Estimates, from a fitted model

Columns: ML-estimated highest phonon frequency [cm⁻¹]; ML-estimated rigidity modulus [gigapascals]; ML-estimated formation enthalpy [eV/at.]; ML-estimated thermal conductivity [W/(m K)]; ML-estimated volume per atom V₀ [Å³]
ZnSnYb3La5O15 is 682 63 -3.4 2.6 14.06
TaY6Nd3Ge6O28 is 859 55 -3.1 2.2 13.45
Ge0.76P0.24Os3 is 354 120 0.05 9 13.98
P63/mmc F2 is 1116 3.5 -0.22 2.5 15.11
CuK2O2 is 609 19 -1.3 2.5 18.23
Hg3Ni2BaRb12As8 is 278 9 -0.50 0.59 34.3
cadmium silicide (Cd2Si) is 208 33 0.02 7.4 21.9
TiFeBi0.93Nd0.07PbO6 is 707 47 -2.0 1.7 12.90
cobalt iron sulfide (Co7.7Fe1.3S8) is 377 60 -0.51 5.4 14.53
RbAgN2 is 1530 12 0.16 1.6 21.9
barium copper antimonide (Ba2CuSb3) is 168 24 -0.8 1.3 32.7
BeCuH3ClO3 is 3182 23 -1.4 3.8 10.27
Co2Si3O9 is 1110 52 -2.5 5.2 11.33
VNaOF4 is 976 15 -2.8 1.6 13.61
Sr2Fe0.51Ni0.49TeO6 is 759 58 -2.3 2.7 12.47
Rb2GeCl6 is 343 6.8 -1.7 0.9 27.2
P4/mmm Bi2ErFO4 is 592 43 -2.4 1.7 14.97
niobium ruthenium selenide (NbRuSe4) is 321 29 -0.73 4.8 20.3
strontium yttrium sulfide (SrY2S4) (I-4) is 329 34 -2.4 2.1 23.6
TeRu0.1Rh0.9 is 235 43 -0.40 9 19.61
RhLuTeO6 is 723 72 -2.0 5.4 12.06
barium neodymium cadmium sulfide (BaNd2CdS5) is 333 31 -2.0 1.0 24.7
manganese cadmium selenide (Mn0.36Cd0.64Se) (P63mc) is 213 15 -0.75 2.4 27.0
Pmn21 TaPdTe4 is 214 19 -0.37 6.3 26.1
Tm2Ti4O11 is 843 78 -3.5 2.3 11.47
Mg3Ga4H6O12 is 2237 69 -2.1 5.2 8.44
BeBa10S18B6F4 is 1059 19 -2.0 1.0 23.3
Cs2LiMnO6N6 is 1722 13 -0.79 1.1 15.57
CsGdTe2 is 145 16 -1.6 1.1 39.6
AuCsC2N2 is 2262 7.0 0.00 1.4 25.8
strontium rhenium hydride (SrReH9) is 2084 18 -0.22 2.2 9.66
strontium erbium zinc oxide (Sr5Er8Zn4O21) (I4/m) is 657 70 -3.3 2.0 13.27